Learned estimates of DFT results for materials that may not exist (not first-principles results).

Formula, Theory, Remark, DC dielectric constant
Nb-Ti-O glass (cation ratio Nb:Ti = 64:36), ML-r²SCAN, a learned potential made the glass, 26.9
"Te-In-Ge-Se glass (20 at.% In, 17 at.% Ge and 9 at.% Se, balance Te)", ML-r²SCAN, a learned potential made the glass, 24.1
amorphous Ge25As13S29Se33, ML-r²SCAN, a learned potential made the glass, 8.2
"Se-Ge-S glass (24 at.% Ge and 8 at.% S, balance Se)", ML-r²SCAN, a learned potential made the glass, 7.37
amorphous Ta31Sb29Si13Ag27, ML-r²SCAN, a learned potential made the glass, 21.9
amorphous Si49P28Ge23 oxide, ML-r²SCAN, a learned potential made the glass, 4.63
amorphous Co65Hf35 oxide, ML-r²SCAN, a learned potential made the glass, 16.3
"Te-Si-La glass (15 at.% Si and 9 at.% La, balance Te)", ML-r²SCAN, a learned potential made the glass, 20.7
amorphous Ga67Hf33 oxide, ML-r²SCAN, a learned potential made the glass, 13.7
amorphous Al50B29As21 oxide, ML-r²SCAN, a learned potential made the glass, 6.76
Mg-Zr-O glass (cation ratio Mg:Zr = 53:47), ML-r²SCAN, a learned potential made the glass, 17.7
amorphous Zr74Sn26 oxide, ML-r²SCAN, a learned potential made the glass, 20.6
"Si-N-C-Al glass (31 at.% N, 16 at.% C and 11 at.% Al, balance Si, 2.835 g/cm3)", ML-r²SCAN, a learned potential made the glass, 10.4
Ba-Hf-O glass (cation ratio Ba:Hf = 51:49), ML-r²SCAN, a learned potential made the glass, 15.3
Zr30.4Al5.5Sc3.1O35.4N25.6 glass, ML-r²SCAN, a learned potential made the glass, 25.9
amorphous Si51Ce23P16B10 oxide, ML-r²SCAN, a learned potential made the glass, 6.59
amorphous Si43Al29Co28 oxide, ML-r²SCAN, a learned potential made the glass, 6.52
Hf21.3Si13.3Ca5.6O29.9N29.9 glass, ML-r²SCAN, a learned potential made the glass, 16.4
amorphous Sb33Al15W43Se9, ML-r²SCAN, a learned potential made the glass, 20.4
Si-Na-O glass (cation ratio Si:Na = 94:6), ML-r²SCAN, a learned potential made the glass, 4.17
Al-Te-O glass (cation ratio Al:Te = 73:27), ML-r²SCAN, a learned potential made the glass, 10.9
Hf15.3Zr11.7Al9.5O54N9.5 glass, ML-r²SCAN, a learned potential made the glass, 19.7
Zr-Ca-Hf-O glass (cation ratio Zr:Ca:Hf = 45:44:11), ML-r²SCAN, a learned potential made the glass, 18.3
Nb-Ga-O glass (cation ratio Nb:Ga = 71:29), ML-r²SCAN, a learned potential made the glass, 17.6
amorphous Bi56Y32La12 oxide, ML-r²SCAN, a learned potential made the glass, 21.5
amorphous Al46Ti34Si20 oxynitride with 50% N, ML-r²SCAN, a learned potential made the glass, 15.1
Hf13.7Al12.9La7.8Zr4.7O47.6N13.4 glass, ML-r²SCAN, a learned potential made the glass, 19.0
Si-Hf-Ge-Ga-O glass (cation ratio Si:Hf:Ge:Ga = 47:35:14:4), ML-r²SCAN, a learned potential made the glass, 7.8
SiBC2.25N0.75 glass (2.738 g/cm3), ML-r²SCAN, a learned potential made the glass, 12.0
"S-Te-Ge-As glass (25 at.% Te, 16 at.% Ge and 5 at.% As, balance S)", ML-r²SCAN, a learned potential made the glass, 10.6
In-Zn-Nb-Sn-O glass (cation ratio In:Zn:Nb:Sn = 48:26:15:11), ML-r²SCAN, a learned potential made the glass, 17.4
Ge-Al-Zr-O glass (cation ratio Ge:Al:Zr = 38:32:30), ML-r²SCAN, a learned potential made the glass, 11.8